Learned estimates of DFT results for known or invented materials

HfIrTc2 intermetallic (space group P2_1/m)
functional: ML-DFT (r2SCAN)
average sound speed v_avg: 2.84 km/s

a-Zr0.78Ba0.22O1.78
functional: ML-r2SCAN+rVV10
remark: a learned potential made the glass
average bond length d_avg: 2.303 Å